Estimates, from a fitted model

Columns: ML-estimated mean atomic volume [Å³]; ML-estimated formation enthalpy [eV/atom]
cubic Al3Pu: 19.2 -0.39
Cs4H7O9U: 16.1 -1.78
Al3MgNp3O19Sr6: 12.7 -3.39
KO5PuSb: 15.5 -2.50
Cs1.88K0.12UP2O10: 18.2 -2.79
Fe2LaSi6U2: 17.6 -0.57
Fmmm K2Pd3Te6U: 29 -0.74
Ba4Mo3O24Th2V4: 14.5 -2.88
ThP4As2: 21 -0.56
F2NaS6Th: 22 -1.54
N4O20Rb2U3 (P-1, #2): 15.6 -1.70
Ba3H8UO5N: 12.9 -1.69
H2NaNb2Se9U: 24 -0.84
Cu2U: 16.8 0.00
Am2Cl6S2Th: 25 -2.40
Ni2O2U: 12.4 -1.94